At the ML-DFT-HSE06 level, N on O's site in Ba2LaSbO6 (R-3) (remark: further charges may be stable) shows an ε(0/−1) − E<sub>v</sub> of 2.2 eV.
At the ML-DFT-r2SCAN level, the Ba<sub>2</sub>NF(0001) surface (R-3m) shows an ionization energy of 2.9 eV.
At the ML-DFT-r2SCAN level, a solid solution of hydrogen in iridium at a temperature of 850 K shows a free energy of solute segregation to grain boundaries of -0.5 eV.
According to ML-DD-r2SCANH, AlOBr (aluminum oxybromide) (Cmcm) has a predicted band gap of 7.0 eV.
At the ML-r2SCAN with HSE06 band edges level, H<sub>i</sub> in Sr<sub>2</sub>As<sub>6</sub>O<sub>17</sub> (P2<sub>1</sub>) (at the chemical potential limit most favorable to the defect) (remark: further charges may be stable) shows a midgap formation energy of 0.1 eV.
At the ML-DFT-r2SCAN level, Ni<sub>2</sub>Al<sub>3</sub> intermetallic (I4/mmm) shows a K<sub>0</sub> of 153 GPa.
At the ML-DFT-r2SCAN level, PdFe<sub>2</sub>Mg<sub>6</sub>Y<sub>2</sub>Ba<sub>6</sub> (Cmmm) shows a plasma frequency of 2.0 eV.
At the ML-r2SCAN+U level, the Mo_As–As_Mo double antisite in AsMoO<sub>5</sub> (Cm) (charge: 0) shows an E<sub>f</sub> (close antisite pair) of 0.1 eV.